Estimated by a model fitted to DFT

formula & space group & system & theory & remark & result \\
\hline
monoclinic ZrO2 & P21/c & interstitial Co next to interstitial F & surrogate HSE06 & shallow levels aren't counted & (0/-) acceptor level above the valence band 4.18 eV \\
m-HfO$_{2}$ & - & interstitial C atom complexed with an interstitial Cr atom (C$_{i}$–Cr$_{i}$) & ML-predicted HSE06 & - & binding energy of the complex (positive if bound) for Fermi energy at mid-gap 0.94 eV \\